# Properties predicted by machine learning for real and hypothetical materials (not first-principles results)

formula & symmetry & functional & estimated absorption threshold measured from the band-gap energy [eV] \\
\hline
Bi2OsF12 & P-1 & ML-r2SCAN+rVV10 shifted to the HSE06 gap & 0.084 \\